Estimates for ideal, clean interfaces

ML-estimated r2SCAN+rVV10 gives a SiO2(001) [P41212]/trigonal MgBe2N2(0001) junction a W_sep of 1.9 J m-2.

ML-estimated r2SCAN+rVV10 predicts that P63/mmc Ti2InN(0001) on Pnma NiSi(111) has a W_sep of 4.5 J m-2.

ML-estimated r2SCAN+rVV10 predicts that Pnma YScO3(110) on Cmc21 Si2N2O(110) has a W_sep of 2.6 J m-2.

ML-estimated r2SCAN+rVV10 predicts that a 413 MAX phase AlTi4N3(0001)/orthorhombic YGe3(001) junction has a W_sep of 3.5 J m-2.

ML-estimated r2SCAN+rVV10 predicts that a cubic V3Si(110)/tetragonal Nb5Ge3(211) junction has a W_sep of 4.4 J m-2.

ML-estimated r2SCAN+rVV10 gives a tetragonal PtS(110)/orthorhombic Zn2SnO4(001) [spinel (100)] junction a W_sep of 1.5 J m-2.

ML-estimated r2SCAN+rVV10 gives the M′-fergusonite-type YTaO4(−111)–Au(111) interface (remark: this method failed a lab check: a work of adhesion's change between two substrates) a W_sep of 0.6 J m-2.

ML-estimated r2SCAN+rVV10 predicts that a fcc Pb(111)/TiO2(110) [P42/mnm] junction (remark: this method failed a lab check: work of separation) has a W_sep of 0.6 J m-2.

ML-estimated r2SCAN+rVV10 predicts that Fm-3m Li2S(111) on Fm-3m SrF2(111) has a W_sep of 1 J m-2.

ML-estimated r2SCAN+rVV10 gives Pm-3m SrMg(100) on I4/mcm KN3(001) (remark: this method failed a lab check: work of separation) a W_sep of 0.6 J m-2.

ML-estimated r2SCAN+rVV10 predicts that a tetragonal MnPd(001)/orthorhombic PbZrO3(001) junction (remark: this method failed a lab check: work of separation) has a W_sep of 1.6 J m-2.

ML-estimated r2SCAN+rVV10 predicts that P63/mmc Ti2AlC(0001) on Pm-3m Fe4N(111) has a W_sep of 5.2 J m-2.